# Output of a DFT surrogate

Formula & Space group & Case & Theory & Remark & Result \\
\hline
Fm-3m Rh(100) on P-3m1 BaMg2P2(0001) & - & - & ML-r2SCAN+rVV10 with HSE06 band edges & this method failed a lab check & electron barrier height 0.21 eV \\
Hf$_{2}$N$_{2}$O & P1, #1 & - & ML-DFT-r2SCAN & - & effective mass of holes 1.85 m_0 \\
C$_{12}$H$_{6}$N$_{4}$O$_{2}$Zn & Pc, #7 & - & ML-r2SCAN and r2SCAN+rVV10 & - & static ε$_{r}$ 4.29 \\
Dy$_{2}$O$_{4}$ & P$\bar{3}$m1, #164 & - & ML-r2SCAN, quasi-harmonic to first order & - & r2SCAN-calculated average linear thermal expansivity at T = 300 K 7.0 ppm/°C \\
Nb & P6$_{3}$/mmc, #194 & dilute limit of Ru doping & ML-DFT-r2SCAN & - & dissolution energy from the elemental solute -0.61 eV \\
amorphous As-Sb-Te-S-Si (30 at.% Sb, 25 at.% Te, 11 at.% S and 4 at.% Si, balance As) & - & - & an ML model of a learned potential & - & density ρ 5.23 g/cm³ \\
Au$_{5}$Ru$_{6}$Sc & Cmmm, #65 & - & ML-DFT-r2SCAN & - & free-carrier plasma frequency 4.13 eV \\
Al$_{3}$Ge$_{12}$Pt$_{22}$Re$_{5}$Zr$_{4}$ & Amm2, #38 & - & ML-DFT-r2SCAN & - & shear modulus μ 78 GPa \\
Sb solute in Ag at 550 K & - & - & ML-DFT-r2SCAN & - & Gibbs free energy of grain boundary segregation -0.17 eV \\
GeLa$_{2}$Mn$_{2}$Si & P4mm, #99 & - & ML-DFT-r2SCAN & - & ΔH$_{f}$ -0.64 eV atom⁻¹ \\
CS$_{2}$Sc$_{3}$ (010) & Immm, #71 & - & ML-r2SCAN+rVV10 & - & E$_{surf}$ 1.00 J/m^2 \\
AuSn(10$\bar{1}$0) [P6$_{3}$/mmc]/GdGaO$_{3}$(100) [Pnma] stack & - & - & ML-r2SCAN+rVV10 & this method failed a lab check & interface separation energy 0.80 J/m^2 \\